ZnO/AlGaN (25% Al) interface on GaN(0001) | ML-HSE06 with spin–orbit coupling (remark: this method failed a lab check) | electron barrier from the first layer into the second 0.7 eV
InGaAs (87.5% In)/In0.125Al0.1875Ga0.6875As0.8125P0.1875 interface on In0.375Al0.625As(001) | ML-HSE06 with spin–orbit coupling (remark: this method failed a lab check) | electron barrier from the first layer into the second 0.6 eV